1. Ca2B2O5 in P-1, Li on Ca's site: ML-r2SCAN with HSE06 band edges (remark: further charges may be stable) (−/0) thermodynamic transition level above the valence band edge 1.72 eV
2. 1L-ZrS₃ in contact with ruthenium(101̄0): ML-r2SCAN+rVV10 unrelaxed separation energy per unit area 4.43 J/m2
3. PuIr3B2 in P6/mmm, (10-11) surface: ML-r²SCAN hydrogen adsorption energy calculated with the r²SCAN functional -0.92 eV
4. ScAlP₂ in P4̄m2, (114) face, from the bulk band edges: ML-HSE ionization energy 5.57 eV
5. Ga₂RuAl₆ in P3̄m1: ML-r²SCAN predicted energy band gap 0.00 eV
6. Os(0001) on ZnO(10−10) (wurtzite structure): ML-r2SCAN+rVV10 with HSE06 band edges φ_Bn 0.28 eV
7. ZrMnGe₂ in Pbam, (110) face: ML-r²SCAN surface energy per unit area 1.48 J/m2
8. RbScVBr₆ in P3̄1c: ML-r2SCAN+U predicted energy band gap 2.43 eV
9. Nb5N2 in R-3m, (11-26) surface: ML-r²SCAN workfunction 3.54 eV
10. WS₂ in P6₃/mmc, iron at the tungsten position: ML-r2SCAN+rVV10 with HSE06 band edges (remark: further charges may be stable) (−/0) thermodynamic transition level above the valence band edge 0.66 eV
11. Sc₂GaO₄ in P3̄: ML-r²SCAN formation energy from the elements -3.16 eV/atom
12. Zn3PrCr8S16 in I4mm: ML-r²SCAN bulk modulus B_0 91 GPa